Output of a DFT surrogate for possibly hypothetical materials.

Compound; Theory; Result
Lu3Si5 in contact with 3C-SiC(001); ML-r²SCAN; interface energy 1.72 J/m²
film of Zn(0001) on fluorite-structured BaF2(110); ML-r²SCAN+rVV10 with HSE06 band edges; electron barrier 3.46 eV